Predictions of a model fitted to DFT (not simulated directly):

We ran ML-DFT-HSE06 on an orthorhombic stannous oxide(101) slab (Pnma, no. 62) (from the bulk band edges) and found that its IP is 5.0 eV.
When the (100) surface of LiNdTi2O6 (Pmc21) (from the bulk band edges) is calculated with ML-DFT-HSE06 (remark: 4f levels left out), the IP is 7.6 eV.
We ran ML-DFT-HSE06 on a monoclinic Cs2SiSe3(20-1) slab (C2/m, no. 12) (from the bulk band edges) and found that its IP is 4.6 eV.
We ran ML-DFT-HSE06 on a triclinic Rb2CaP2O7(001) slab (P-1, no. 2) (from the bulk band edges) and found that its IP is 6.7 eV.